Note: every value here is a machine-learned estimate of the named method's result; none was calculated or measured. Some random noise has been added.

In this work, the energy of segregation (dopant at the optimal interface site minus dopant in the semiconductor) for an extra S atom between lattice sites at the interface between Pt3Ga and Si(001) (remark: an idealized interface) at the estimated r2SCAN level is about -1.37 eV.
Method: estimated r2SCAN; property: bulk-to-interface segregation energy; structure: one Zn atom in place of a host Si atom located at the Si(001)/TiRu boundary (remark: an idealized interface); value: -1.7 eV.
For the pair binding strength (energy by which the neutral pair lies below its separate neutral constituents) of Cu on the Zr sublattice next to a vacancy on the Zr sublattice in monoclinic ZrO2, estimated HSE06 yields about 0.4 eV.
The entry for the first-neighbour pair formed by O at a site normally held by As and the Ag_In substitutional defect in In0.5Ga0.5As, with In and Ga in alternate (001) planes (the real alloy is mostly random) records the estimated HSE06 pair dissociation energy (energy needed to split the neutral pair into isolated neutral defects) as 0.7 eV.
Entry for the defect in germanium made by adding interstitial Zn to a vacancy with one S on neighbouring lattice sites (remark: all defects neutral): estimated HSE06 stepwise interstitial binding energy = 4.2 eV.
For reference, the estimated r2SCAN bulk-to-interface transfer energy (dopant energy at the best interface site minus that in the semiconductor) for a substitutional Te atom at the interface between PtSn4 (relaxed from COD 1522862) and Si(110) (remark: an idealized interface) is -2.28 eV.
The pairwise binding energy for a defect pair in ZnTe with substitutional Se on the Te site next to Li at an interstitial site (remark: all defects neutral), according to estimated HSE06, is 0.17 eV.
For Hf at an interstitial site trapped by a complex of one vacancy and three Al on adjoining lattice sites in silicon (remark: all defects neutral), estimated HSE06 gives the incremental interstitial binding energy as 1.8 eV.
Within estimated HSE06, the binding energy (separated minus paired, all defects neutral) for a single Ag interstitial and an extra Ti atom between lattice sites in adjacent positions in the wurtzite AlN lattice comes to 1.14 eV.
The estimated r2SCAN result for the interface segregation energy (lowest-energy interface site minus semiconductor bulk site) of the Al_Si substitutional defect at the junction of Mo8P5 and Si(111) (remark: an idealized interface) is about -1.5 eV.
The predicted interface segregation energy (referenced to the dopant inside the semiconductor, negative if the best interface site attracts it) for an interstitial vanadium atom at the ErZn12/SiGe(110) interface (remark: an idealized interface), using estimated r2SCAN, is -1.96 eV.
The value we adopt for the estimated r2SCAN relaxed adhesion energy (work per area to split the interface, minimized over which surface keeps the impurity) of an interface holding O impurities at 1.0e15 cm⁻² between Ag(111) and ZrO2(001) (tetragonal zirconia structure) (remark: not checked against measurements) is 0.5 J/m².
If estimated HSE06 is used for Cr substituting for Ge as a nearest neighbour of Al substituting for Ge in SiGe, the resulting neutral-pair binding energy (positive when the pair is more stable than its separate neutral parts) is about 0.0 eV.
For the work of separation after relaxation of the Sb(0001)-on-Mo-ended A15-type Mo3Si(001) interface carrying a sheet density of 1.1e15 N atoms per cm² (remark: not checked against measurements), estimated r2SCAN yields about 0.1 J/m².
